Machine-learning estimates, not calculations

crystal	system	functional	remark	transition level above valence band (+2/+1) [eV]
baddeleyite-type HfO₂	Fe_Hf-Hᵢ pair	surrogate HSE06	shallow levels aren't counted	0.35